Estimates, from a fitted model

# ML-estimated CTE [ppm/°C]; ML-estimated shear modulus μ [GPa]; ML-estimated melting temperature T_m [kelvin]; ML-estimated formation enthalpy [eV/atom]; ML-estimated Debye temperature [kelvins]
NaAlPt$_{3}$O$_{8}$ | 8.3 60 1500 -1.30 370
Cd$_{2}$Si | 16.2 33 850 0.02 270
LiCeO$_{2}$ | 14.6 54 2100 -3.21 420
Tl2F | 28.2 9 590 -1.08 110
Sb$_{2}$BS | 11.2 31 1100 -0.20 270
Mn2B3 | 9.4 150 2000 -0.38 810
CeCo1.85Ni1.15 | 11.5 35 1200 -0.29 250
Al$_{0.66}$Sc$_{0.34}$N | 4.6 90 2300 -1.75 750
WNi$_{2}$O$_{4}$ | 9.0 69 1900 -1.64 410
Hf$_{2}$NiSe | 9.6 58 1900 -0.90 270
Rb6C2O7 | 27.2 11 1000 -1.87 220
Ir$_{0.01}$Au$_{0.99}$ [I4$_{1}$/amd] | 15.2 27 1300 0.04 160
AgAsFe | 18.5 33 1100 -0.03 240
La2Re2Ge2C | 8.6 55 1800 -0.55 260
Ba$_{3}$Si$_{6}$H$_{3}$N$_{11}$ | 8.3 59 1700 -1.21 490
Li4Tm6W5O26 | 10.1 59 1700 -2.97 380
Mo$_{0.71}$Fe$_{0.29}$ | 8.6 100 1900 0.03 430
BaOs$_{2}$O$_{5}$ | 7.8 53 1600 -1.65 290
Cd$_{0.8}$Ba$_{0.2}$F$_{2}$ | 18.9 28 1300 -2.79 300
Ta$_{0.99}$Nb$_{0.01}$C$_{0.98}$ | 6.9 220 4100 -0.75 590
Rh$_{2}$(TeO$_{4}$)$_{3}$ | 7.0 75 1300 -1.02 450
TiC$_{0.65}$N$_{0.35}$ | 8.4 200 3100 -1.32 930
ordered Mg$_{0.5}$Zn$_{0.5}$S | 6.1 25 1700 -1.37 350
Rh$_{0.9}$Pt$_{0.1}$ [Fm$\bar{3}$m] | 8.7 130 2100 -0.01 430